Neural-network predictions for known or invented materials (not first-principles results).

Calculations on Bi2FeZrO6 (space group #14) with ML-r²SCAN+U yield an E(next same-spin CB) − E(lowest CB) of 0.14 eV.
With ML-r²SCAN+U+rVV10, we obtain for C4H6NiO6 (space group #14) an E(next same-spin CB) − E(lowest CB) of 0.00 eV.